crystal	symmetry	theory	ω_p [eV]
ScPd2Ga	Fm-3m	ML-DFT-r2SCAN	6.03
Pd₂IrSn₄	C2/m, #12	ML-DFT-r2SCAN	5.06
La3Mn2In2Pd22	P-62m	ML-DFT-r2SCAN	2.94
Mg₆HgIn	P-6m2, #187	ML-DFT-r2SCAN	5.87